Estimates for ideal, clean interfaces

compound  method  remark  W$_{sep}$ [J/m^2]
RuAl$_{2}$(101) on a SrCaSi(001) substrate  ML-r²SCAN+rVV10  -  1.77
Ni$_{3}$Sn$_{4}$(001) on a Ni$_{3}$P(100) substrate  ML-r²SCAN+rVV10  -  2.8
P4/mmm PdHg(110) on Pm-3m LaZn(110)  ML-r²SCAN+rVV10  -  2.15
NiMnSb(111) on a Sb$_{2}$Te(0001) substrate  ML-r²SCAN+rVV10  -  1.66
Zr$_{3}$Ge(100) on an YPt$_{2}$(110) substrate  ML-r²SCAN+rVV10  -  3.77
Im-3m Nb(110) on Ia-3 Lu2O3(110)  ML-r²SCAN+rVV10  this method failed a lab check: work of separation  1.81
NbRu(101) on a hexagonal BN(0001) substrate  ML-r²SCAN+rVV10  this method failed a lab check: work of separation  0.85
V$_{2}$C(010) on an YOF(0001) substrate  ML-r²SCAN+rVV10  this method failed a lab check: work of separation  1.24
P-6m2 WC(11-20) on Pnnm CuSe2(010)  ML-r²SCAN+rVV10  -  2.4
Fddd TiSi2(001) on R-3m Sr3V2O8(0001)  ML-r²SCAN+rVV10  this method failed a lab check: work of separation  0.87
Mg(0001) on Na2O(110) (antifluorite structure)  ML-r²SCAN+rVV10  this method failed a lab check: a work of adhesion's change between two substrates  1.02
ScSi(111) on a Ta$_{2}$Ni(110) substrate  ML-r²SCAN+rVV10  -  3.84